Surrogate-model predictions

{"formula": "monoclinic ZrO2", "case": "Re replacing a Zr atom paired with Se replacing an O atom", "xc": "ML-estimated HSE06", "remark": "shallow levels aren't counted", "-2/-3 ionization level above the VBM [eV]": 5.14}
{"formula": "cubic Sc2O3", "sg": "Ia-3", "case": "nearest-neighbour pair of the W-on-Sc substitution and substitutional Mg on the Sc site", "xc": "ML-HSE06", "binding energy in the neutral charge state [eV]": 4.33}